Surrogate-model predictions

ML-predicted r2SCAN+rVV10 gives the tetragonal Zr2Ni(101)/hexagonal WSe2(0001) interface (remark: this method failed a lab check: work of separation) an ideal work of separation of 1.1 J/m². ML-predicted r2SCAN+rVV10 gives the cubic ZnTe(110)/tetragonal CdZnTe2(112) [zincblende (110)] interface an ideal work of separation of 0.9 J/m². ML-predicted r2SCAN+rVV10 gives Cmcm CrB(021) on P42/mnm TiO2(110) (remark: this method failed a lab check: work of separation) an ideal work of separation of 2.6 J/m². ML-predicted r2SCAN+rVV10 predicts that the trigonal PtTe2(0001)/hexagonal Ti2InN(0001) interface has an ideal work of separation of 2.5 J/m². ML-predicted r2SCAN+rVV10 gives the orthorhombic Co2Si(100)/orthorhombic Sr3SiO(010) interface (remark: this method failed a lab check: work of separation) an ideal work of separation of 1.7 J/m². ML-predicted r2SCAN+rVV10 predicts that the tetragonal Pd4S(001)/cubic CoGa(110) interface has an ideal work of separation of 3.4 J/m². ML-predicted r2SCAN+rVV10 gives the orthorhombic ZrGe2(021)/tetragonal InGaAs2(100) [zincblende (110)] interface (remark: this method failed a lab check: work of separation) an ideal work of separation of 1 J/m². ML-predicted r2SCAN+rVV10 gives the tetragonal TiGa3(112)/cubic LuS(100) interface an ideal work of separation of 1.9 J/m². ML-predicted r2SCAN+rVV10 gives the tetragonal CuInS2(110)/cubic ZnSe(110) interface an ideal work of separation of 1.2 J/m². ML-predicted r2SCAN+rVV10 predicts that the hexagonal Ta2GaC(0001)/tetragonal Th2N2Te(103) interface (remark: this method failed a lab check: work of separation) has an ideal work of separation of 2.4 J/m². ML-predicted r2SCAN+rVV10 gives the tetragonal Zr2Ni(110)/hexagonal GaN(10-10) interface (remark: this method failed a lab check: work of separation) an ideal work of separation of 3.1 J/m². ML-predicted r2SCAN+rVV10 gives the monoclinic PbTi3O7(100)/cubic CdSe(110) interface an ideal work of separation of 0.4 J/m². ML-predicted r2SCAN+rVV10 gives the monoclinic LaVO4(001)/monoclinic PbTi3O7(001) interface an ideal work of separation of 1.2 J/m². ML-predicted r2SCAN+rVV10 gives a film of Ag(001) on delafossite-type PtCoO2(11−20) (remark: this method has passed no lab check, and failed one on pairs that react) an ideal work of separation of 1.8 J/m². ML-predicted r2SCAN+rVV10 gives the orthorhombic Mo2C(010)/monoclinic ScTaO4(010) interface (remark: this method failed a lab check: work of separation) an ideal work of separation of 2.5 J/m². ML-predicted r2SCAN+rVV10 gives the cubic NbIr3(111)/tetragonal Na2HgO2(110) interface (remark: this method failed a lab check: work of separation) an ideal work of separation of 2.3 J/m². ML-predicted r2SCAN+rVV10 predicts that the rhombohedral Ti5Al2C3(0001)/orthorhombic BeAl2O4(101) interface (remark: this method failed a lab check: work of separation) has an ideal work of separation of 2.3 J/m². ML-predicted r2SCAN+rVV10 predicts that the tetragonal TaRu(110)/tetragonal Hf2Si(101) interface has an ideal work of separation of 4.7 J/m². ML-predicted r2SCAN+rVV10 predicts that P63/mmc Er(0001) on 4H SiC(10-10) (remark: this method failed a lab check: work of separation) has an ideal work of separation of 3.9 J/m². ML-predicted r2SCAN+rVV10 predicts that the tetragonal V3B2(201)/orthorhombic Hf3AlN(001) interface has an ideal work of separation of 4 J/m². ML-predicted r2SCAN+rVV10 predicts that the rhombohedral Ni3Se2(10-11)/cubic CaS(100) interface (remark: this method failed a lab check: work of separation) has an ideal work of separation of 0.8 J/m². ML-predicted r2SCAN+rVV10 predicts that the tetragonal BaTiO3(110)/orthorhombic CaSnO3(001) interface has an ideal work of separation of 2.8 J/m². ML-predicted r2SCAN+rVV10 predicts that the hexagonal NbB2(0001)/hexagonal Ho(0001) interface has an ideal work of separation of 4.5 J/m². ML-predicted r2SCAN+rVV10 gives the tetragonal NbGa3(101)/tetragonal Ti2N(210) interface an ideal work of separation of 3.2 J/m². ML-predicted r2SCAN+rVV10 gives the rhombohedral Sr2NI(0001)/trigonal MgI2(0001) interface an ideal work of separation of 0.2 J/m². ML-predicted r2SCAN+rVV10 predicts that Fm-3m Co(111) on Pm-3n Nb3Ge(111) has an ideal work of separation of 3.6 J/m². ML-predicted r2SCAN+rVV10 predicts that the orthorhombic ScGe(010)/orthorhombic CoB(210) interface has an ideal work of separation of 3.1 J/m². ML-predicted r2SCAN+rVV10 predicts that Al(111) on MoO3(100) (molybdite structure) (remark: this method failed a lab check: a work of adhesion's change between two substrates) has an ideal work of separation of 2.3 J/m². ML-predicted r2SCAN+rVV10 gives the cubic PrCd(100)/cubic PbTiO3(110) interface (remark: this method failed a lab check: work of separation) an ideal work of separation of 2.9 J/m². ML-predicted r2SCAN+rVV10 gives the cubic SrTl(110)/orthorhombic V2C(110) interface an ideal work of separation of 2.3 J/m². ML-predicted r2SCAN+rVV10 predicts that the orthorhombic PtGe(001)/tetragonal Zr5Te4(110) interface has an ideal work of separation of 1.3 J/m². ML-predicted r2SCAN+rVV10 predicts that the cubic YIr2(110)/tetragonal IrO2(110) interface has an ideal work of separation of 3.4 J/m².